Within ML-DFT-r2SCAN, Ca2NbO3 (space group P4/mmm) is found to have an estimated VBM–CBM gap of 0.0 eV.

Within ML-DFT-r2SCAN, the a-SiO2/a-HfO2 interface with Cs–Ti oxide interlayer (cation ratio 50:50, total cation dose 3.6×10¹⁴ cm⁻²) (remark: a learned potential made the glass; this method failed a lab check; the HfO2 is largely crystalline) is found to have a threshold voltage shift of -1.13 V.